At the ML-DFT (r2SCAN) level, V_O⁰ in ZnBe₇O₈ (space group P-4m2) (oxygen chemical potential at its upper limit) shows an E_form of 6.00 eV.